Properties predicted by machine learning for real and hypothetical materials (not calculations).

With ML-r2SCAN meta-GGA, we obtain for Ba₃La₃SiAsPb₁₁ (P3m1) an intensity reflection coefficient at 650 nm of 55.3 %.